* NbOF (P63mc): ML-r²SCAN+rVV10 shear modulus 50 GPa
* I-42d AgGaS2(101) on I4/m Ba2CaWO6(112): ML-r²SCAN+rVV10 with HSE06 band edges valence offset (film less substrate) 2.01 eV
* Sr3WO6 (R-3), neutral O vacancy defect, O-rich limit: ML-r2SCAN meta-GGA formation energy 6.21 eV
* CaHfN2 (I41/amd): ML-r2SCAN meta-GGA formation energy -1.76 eV/atom